A machine-learned model estimated all of the following values to approximate the stated functional; they are not calculations or measurements. Some random noise has been added.

For the complex formed when a single Cu interstitial joins a vacancy decorated with three Sb on adjacent substitutional sites in Si (Fd-3m), we find the ML-estimated HSE06 trapping energy (energy released when the neutral cluster binds one more neutral interstitial) to be about 2.95 eV.
The ML-estimated r2SCAN+rVV10 interfacial work of separation (both surfaces relaxed, impurity retained by the one that binds it more strongly) for the Rh(001)/fluorite-type CaF2(111) boundary decorated with a sheet density of 3.9e14 Al atoms per cm² (remark: this method failed a lab check: a work of adhesion's change between two substrates) is 1.0 J/m2.
[ML-estimated r2SCAN] The dopant segregation energy (best interface site relative to the semiconductor interior, negative if the interface is preferred) for C on a host lattice site at the AuZn/Ge(001) interface (remark: an idealized interface) is about 0.2 eV.
Based on ML-estimated HSE06, the binding energy (neutral pair relative to its separate neutral parts, positive if bound) for interstitial Mn and one Cl atom in an interstitial position in adjacent positions in the orthorhombic Si2N2O lattice is estimated at about 4.7 eV.
System: a film of RuAl(110) on rock salt-type VC(110) with C at an areal density of 8.3 nm^-2 at the interface (remark: not checked against measurements); functional: ML-estimated r2SCAN; relaxed work of separation (cost per unit area of detaching the film, with the impurity on the more favourable face): 3.6 J/m2.
